Estimated by a model fitted to DFT

crystal, method, remark, work of separation [J/m²]
Sc2C(0001)/MgGeP2(100) stack, ML-predicted r2SCAN+rVV10, this method failed a lab check: work of separation, 2.63